Values estimated by a neural network for possibly hypothetical materials

Compound & Space group & Functional & Interband contribution to ε$_2$ at 0.5 eV \\
\hline
La3Mg2NiPt2Zn & Amm2 & ML-r²SCAN & 86 \\
La5RhTi4 & I4/mmm & ML-r2SCAN+rVV10 & 89 \\
Y7SnGe5As & I4/m & ML-r2SCAN+rVV10 & 34.0 \\
Al5 Rh6 Si1 & P6$_3$/m, no. 176 & ML-r²SCAN & 33.9 \\
La2TiZnN & P4/mmm & ML-r²SCAN & 39.1 \\
Ir1 Ni1 P3 Sc1 & I4/mmm, no. 139 & ML-r²SCAN & 47 \\
Ga6 Ta1 Tc1 & P$\bar{6}$m2, no. 187 & ML-r²SCAN & 32.3 \\
Ni1 Pd1 Y2 Zn4 & Amm2, no. 38 & ML-r²SCAN & 80 \\
Ca3SnO & Pm-3m & ML-r2SCAN+rVV10 & 6.1 \\
Ag6In2Sn & P42/mnm & ML-r²SCAN & 119 \\
Mg4 Ru1 Zr5 & P4/mmm, no. 123 & ML-r²SCAN & 58 \\
Cu1 Fe1 Hf1 Mo1 & F$\bar{4}$3m, no. 216 & ML-r²SCAN & 77 \\